Output of a DFT surrogate for known or invented materials (not simulated directly)

Within ML-r2SCAN+rVV10 with HSE06 band edges, monolayer ZrS3 on PdBi2 (remark: this method failed a lab check) is found to have an Ec − EF at the interface of 0.06 eV.
Within ML-DFT (r2SCAN), rhombohedral Cs2Ca(TeO3)2 [R-3m] is found to have an electron effective mass m* of 2.07 m_0.
Within ML-DFT (r2SCAN), the (110) surface of orthorhombic TiHf3Y2 [Cmmm] is found to have a γ_surf of 1.42 J/m^2.
Within ML-hybrid DFT (HSE06), rhombohedral CuBe2O2F [R-3m] is found to have a clamped-ion dielectric permittivity ε(∞) of 3.47.
Within ML-r2SCAN+rVV10, the (11-1) surface of monoclinic CaB2O4 (calcium metaborate) [P21/c] is found to have a γ_surf of 1.06 J/m^2.
Within ML-DFT (r2SCAN), cubic Zn8Ir5Rh3Au15 [P-43m] is found to have an E_f of -0.08 eV per atom.
CaSc4Al6O16 [C2/m] was studied in ML-DFT (r2SCAN), where its εs equals 11.7.
triclinic Ca2Br3F13 [P-1] was studied in ML-PBE0 (remark: without LO-TO splitting), where its highest Γ-point phonon frequency equals 612 cm-1.
Within an ML model of the study of adsorption in HSE06 (starting from r2SCAN's structures), the (0001) surface of Mg5Ti9Nb6C10 [P63/mmc] is found to have a ΔE_O* (HSE06) of -1.59 eV.
Within ML-r2SCAN+rVV10, ML BiOI contacted by NbSe2 is found to have a work of adhesion W_adh for rigid separation of 0.24 J/m^2.
Within ML-r2SCAN+rVV10, amorphous phosphorus-tellurium-sulfur (5 at.% P, 89 at.% Te and 6 at.% S) (remark: a learned potential made the glass) is found to have a formation energy E_f of 0.13 eV per atom.
Within ML-DFT (r2SCAN), rhombohedral Mg2InAlO5 [R3m] is found to have a mh* of 3.04 m_0.